Estimates for ideal, clean interfaces

Crystal	Theory	Remark	Work of separation [J/m²]
Pm-3m PdCu3(100) on Fm-3m K2SnCl6(100)	estimated r²SCAN+rVV10	this method failed a lab check: work of separation	0.4
zirconium ditelluride (0001) [P$\bar{3}$m1]/zinc metasilicate (110) [C2/c] interface	estimated r²SCAN+rVV10	this method failed a lab check: work of separation	0.3
Fm-3m Ag(111) on Pmc21 AlGaN2(010) [wurtzite (10-10)]	estimated r²SCAN+rVV10	this method failed a lab check: work of separation	1.4
Ti$_{3}$B$_{4}$(001) [Immm]/thulium oxysulfide (0001) [P$\bar{3}$m1] interface	estimated r²SCAN+rVV10	this method failed a lab check: work of separation	2.5
TiRe(100) [Pm$\bar{3}$m]/copper germanide (100) [Pmmn] interface	estimated r²SCAN+rVV10	-	3.8
CaAg(001) [Cmcm]/zinc oxide (0001)A [P6$_{3}$mc] interface	estimated r²SCAN+rVV10	this method failed a lab check: work of separation	2.9
Fm-3m VH2(111) on Pm-3n Nb3Sn(110)	estimated r²SCAN+rVV10	-	3.6
LaPt$_{2}$(111) [Fd$\bar{3}$m]/gadolinium orthogallate (110) [Pnma] interface	estimated r²SCAN+rVV10	this method failed a lab check: work of separation	2.5
Fd-3m TiW(110) [bcc (110)] on Pm-3n Cr3Si(110)	estimated r²SCAN+rVV10	-	6.1
P63/mmc Ho(0001) on Pm-3m Sc3InN(111)	estimated r²SCAN+rVV10	-	2.8
Pnma ZrPtGe(001) on Pm-3m SrTiO3(100)	estimated r²SCAN+rVV10	this method failed a lab check: work of separation	1.6
Li(110) on NaF(110) (rock salt structure)	estimated r²SCAN+rVV10	this method failed a lab check: a work of adhesion's change between two substrates	0.8
Hf$_{3}$AlN(001) [Cmcm]/LiPd(10$\bar{1}$0) [P$\bar{6}$m2] interface	estimated r²SCAN+rVV10	-	3.7
P213 RhSi(110) on P63/mmc Tm(0001)	estimated r²SCAN+rVV10	-	3.8
dicobalt silicide (001) [Pnma]/pentaniobium trisilicide (110) [I4/mcm] interface	estimated r²SCAN+rVV10	-	4.5
osmium(0001) on top of Mo-terminated A15-structured trimolybdenum silicide (001)	estimated r²SCAN+rVV10	this method has passed no lab check, and failed one on pairs that react	4.4
BaMg$_{2}$As$_{2}$(0001) [P$\bar{3}$m1]/magnesium antimonide (0001) [P$\bar{3}$m1] interface	estimated r²SCAN+rVV10	-	1.5
tungsten carbide (10$\bar{1}$0) [P$\bar{6}$m2]/FeNi$_{3}$(110) [Pm$\bar{3}$m] interface	estimated r²SCAN+rVV10	-	4.4
ditungsten carbide (101) [Pbcn]/MgAl$_{2}$C$_{2}$(0001) [P$\bar{3}$m1] interface	estimated r²SCAN+rVV10	this method failed a lab check: work of separation	2.9
titanium dioxide (110) [P4$_{2}$/mnm]/barium zinc oxysulfide (010) [Cmcm] interface	estimated r²SCAN+rVV10	-	0.4
P63/mmc PtSn(10-10) on I4/mcm Ni2B(211)	estimated r²SCAN+rVV10	-	2.3
palladium(111) on top of Ru-terminated caesium chloride-structured ruthenium monosilicide (111)	estimated r²SCAN+rVV10	this method has passed no lab check, and failed one on pairs that react	3.6
molybdenum(100) [Im$\bar{3}$m]/titanium dioxide (112) [I4$_{1}$/amd] interface	estimated r²SCAN+rVV10	this method failed a lab check: work of separation	2
Fm-3m TmN(100) on P42/mnm SnO2(110)	estimated r²SCAN+rVV10	-	1.3
niobium diarsenide (001) [C2/m]/cadmium selenide (110) [F$\bar{4}$3m] interface	estimated r²SCAN+rVV10	this method failed a lab check: work of separation	1.3
P63/mmc Li3As(10-10) on I4/mmm Dy2O2Te(101)	estimated r²SCAN+rVV10	-	0.8
CuAl(11$\bar{2}$) [C2/m]/sodium(100) [Im$\bar{3}$m] interface	estimated r²SCAN+rVV10	-	1.1
trivanadium silicide (100) [Pm$\bar{3}$n]/samarium oxysulfide (0001) [P$\bar{3}$m1] interface	estimated r²SCAN+rVV10	this method failed a lab check: work of separation	2.2
scandium monoselenide (100) [Fm$\bar{3}$m]/SrPd$_{2}$(110) [Fd$\bar{3}$m] interface	estimated r²SCAN+rVV10	-	1.8
P63/mmc Zr(10-10) on Pmc21 AlGaN2(010) [wurtzite (10-10)]	estimated r²SCAN+rVV10	this method failed a lab check: work of separation	3.9
vanadium(100) [Im$\bar{3}$m]/disilicon dinitride oxide (100) [Cmc2$_{1}$] interface	estimated r²SCAN+rVV10	this method failed a lab check: work of separation	3.3
TiRu(100) [Pm$\bar{3}$m]/nickel(II) sulfide (11$\bar{2}$0) [R3m] interface	estimated r²SCAN+rVV10	-	4.1